# Predictions of a model fitted to DFT

At the ML-r²SCAN level, the (100) surface of Fe6MnRh5 [Immm] shows a surface energy of 2.20 J/m².